Provenance: each value below was estimated by a machine-learned model emulating the named method, and none was calculated or measured. Some random noise has been added.

Note that the ML-estimated r2SCAN segregation energy (dopant energy at the best interface site minus that inside the semiconductor) for the H_i defect at the interface between EuSi2 and Si(110) (remark: an idealized interface) is -1.93 eV.
ML-estimated r2SCAN predicts the bulk-to-interface transfer energy (dopant energy at the best interface site minus that in the semiconductor) for NiSi2 (fluorite type) on Si(110) with the O_i defect at the interface (remark: an idealized interface) to be -0.08 eV.
ML-estimated HSE06 neutral complex binding energy for a complex of one N atom in an interstitial position and the Zn-on-Si substitution at nearest-neighbour separation in zircon, ZrSiO4: 3.79 eV.
This section concerns a single Bi atom replacing C with the Ta_i defect as its nearest neighbour in 4H-SiC, whose neutral complex binding energy in ML-estimated HSE06 is 0.36 eV.
Note on Ge at a site normally held by Si sitting between the NbN film and the Si(001) surface (remark: an idealized interface): best-site segregation energy with ML-estimated r2SCAN is -0.2 eV.
This section concerns one B atom in an interstitial position directly beside S on the Sb sublattice in zinc-blende GaSb, whose defect binding energy (pair and separate parts all uncharged, positive means bound) in ML-estimated HSE06 is 1.7 eV.
Here the pair binding energy (energy of the isolated neutral defects minus that of the neutral pair) for the Bi-on-Si substitution and a single O vacancy side by side in zircon, ZrSiO4 is given by ML-estimated HSE06 as about 4.85 eV.
The ML-estimated r2SCAN prediction for the relaxed film-substrate work of separation of HfGeO4(001) (scheelite structure) covered first with 4.3 atoms of O per square nanometre and then with Cu(111) (remark: not checked against measurements) is about 1.08 J/m2.
The segregation energy (negative when the best interface site is more stable than a site inside the semiconductor) that ML-estimated r2SCAN assigns to a single Be atom replacing Si at the interface that Si(111) forms with La (remark: an idealized interface) is -1.2 eV.
Entry for the Sc (hcp)/Si(001) interface with one N atom in place of a host Si atom (remark: an idealized interface): ML-estimated r2SCAN best-site segregation energy = -3.8 eV.
